Estimates for ideal, clean interfaces

At the ML-r2SCAN+rVV10 level, Pnma Pt3Ge2(100) on P63/mmc V2AlC(0001) shows a work of separation of 4.45 J/m². At the ML-r2SCAN+rVV10 level, face-centered cubic Al(100) on cubic ZrIr<sub>3</sub>(110) shows a work of separation of 5.51 J/m². At the ML-r2SCAN+rVV10 level, orthorhombic PdGe(101) on hexagonal Zr(0001) shows a work of separation of 3.65 J/m². According to ML-r2SCAN+rVV10, P-3m1 ZrTe2(0001) on I4/mcm KInTe2(110) (remark: this method failed a lab check: work of separation) has a work of separation of 0.23 J/m². According to ML-r2SCAN+rVV10, hexagonal Sr(10-11) on bct In(001) has a work of separation of 1.41 J/m². According to ML-r2SCAN+rVV10, cubic ScPd<sub>3</sub>(110) on CuAu-type NbIr(101) has a work of separation of 3.67 J/m². At the ML-r2SCAN+rVV10 level, orthorhombic ZrSi(111) on hexagonal WSe<sub>2</sub>(0001) (remark: this method failed a lab check: work of separation) shows a work of separation of 0.47 J/m². At the ML-r2SCAN+rVV10 level, hexagonal Zr<sub>5</sub>Al<sub>3</sub>C(0001) on hexagonal AuSn(0001) shows a work of separation of 3.12 J/m². According to ML-r2SCAN+rVV10, MgCu2-type NdPt<sub>2</sub>(110) on orthorhombic Hf<sub>3</sub>AlN(010) has a work of separation of 4.26 J/m². According to ML-r2SCAN+rVV10, Pm-3m NdCd(111) on P63/mmc Li3P(0001) (remark: this method failed a lab check: work of separation) has a work of separation of 1.14 J/m². At the ML-r2SCAN+rVV10 level, the interface between Ni(111) and wurtzite-type GaN(11−20) (remark: this method failed its lab check) shows a work of separation of 2.43 J/m². At the ML-r2SCAN+rVV10 level, bct In(101) on cubic NaCl(110) (remark: this method failed a lab check: work of separation) shows a work of separation of 0.31 J/m². According to ML-r2SCAN+rVV10, the interface between Ca(111) and wurtzite-type ZnO(10−10) (remark: this method failed a lab check: a work of adhesion's change between two substrates) has a work of separation of 1.77 J/m². At the ML-r2SCAN+rVV10 level, the interface between AgMg(110) and wolframite-type MgWO<sub>4</sub>(−111) (remark: this method failed a lab check: a work of adhesion's change between two substrates) shows a work of separation of 0.89 J/m². According to ML-r2SCAN+rVV10, Fddd TiSi2(111) on Cmc21 MoP2(111) has a work of separation of 2.55 J/m². At the ML-r2SCAN+rVV10 level, Fd-3m PrPt2(110) on I-42m Cu2CdGeSe4(001) (remark: this method failed a lab check: work of separation) shows a work of separation of 1.89 J/m². At the ML-r2SCAN+rVV10 level, hexagonal TiB<sub>2</sub>(0001) on rhombohedral Sb<sub>2</sub>TeSe<sub>2</sub>(0001) (remark: this method failed a lab check: work of separation) shows a work of separation of 2.88 J/m². At the ML-r2SCAN+rVV10 level, rhombohedral B<sub>6</sub>As(10-11) on cubic Si(111) shows a work of separation of 2.48 J/m². According to ML-r2SCAN+rVV10, hexagonal TiB<sub>2</sub>(10-11) on hexagonal CdSe(0001)B (remark: this method failed a lab check: work of separation) has a work of separation of 1.61 J/m². According to ML-r2SCAN+rVV10, cubic TiIr<sub>3</sub>(110) on GdFeO3-type SrRuO<sub>3</sub>(010) has a work of separation of 4.05 J/m². At the ML-r2SCAN+rVV10 level, hexagonal Cd(0001) on hexagonal WC(10-10) shows a work of separation of 1.39 J/m². At the ML-r2SCAN+rVV10 level, P63/m Nb3Te4(10-10) on Imma SiB3(010) (remark: this method failed a lab check: work of separation) shows a work of separation of 1.6 J/m². At the ML-r2SCAN+rVV10 level, P63/mmc Hf3Al3C5(0001) on Fm-3m Co2MnGe(110) shows a work of separation of 3.49 J/m². At the ML-r2SCAN+rVV10 level, the interface between Ta(110) and BaO-terminated cubic perovskite-type BaSnO<sub>3</sub>(001) (remark: this method failed a lab check: a work of adhesion's change between two substrates) shows a work of separation of 1.34 J/m².